Estimates, from a fitted model

# ML-estimated band gap [eV]; ML-estimated bulk modulus B [GPa]; ML-estimated melting point [K]
InSb0.99P0.01 = 0.17 47.3 801
NdI0.08Br2.92 = 4.1 29.7 984
CsP2SbAs4Se12 = 1.7 20.4 748
MgV4O6Br10 (space group P-1) = 1.6 15.1 503
K2Ga2Se5 (space group C2/c) = 2.2 20.8 909
NiSe0.76S1.24 = 0.27 83 1104
GeP0.96Sb0.04 = 0.9 37.7 949
KS2.4O0.6 = 2.5 13.7 529
Al2Na2SiSe6 = 3.3 23.8 965
Cs2ZnSn3S8 = 2.8 21.7 1018
K0.04Rb0.96SmGeSe4 = 2.2 22.5 1182
K0.25Na0.25SnPb1.75Se4 = 1.1 32.0 950
BiS0.5Se0.5I = 1.4 23.4 800
Na2Mg0.02Be0.98Bi2O5 = 2.9 52 1112
Ag1.8Sc0.05Zn1.1GeS4.1 = 2.5 61 1177
MgFe2O6 = 0.64 124 1274
Rb4SbP3Te7 = 1.2 14.6 761
Y4Se3S4 = 1.7 65 1633
CsAu0.8Tl0.2 (space group Pm-3m) = 1.6 15.5 806
Bi2Ca2La = 0.22 42.2 1734
tetragonal MnTi3Ba4O12 (space group P4/m, #83) = 2.5 142 1853
K3Sc2Sb5S12 = 1.7 28.8 989
BiCo2P2NO10 = 3.0 72 1143
LuI3O9 = 4.2 40.9 894